Surrogate-model predictions

compound	case	theory	complex binding energy with E_F at mid-gap [eV]
monoclinic HfO2	phosphorus at a hafnium site paired with zirconium in place of one hafnium atom	estimated HSE06	0.07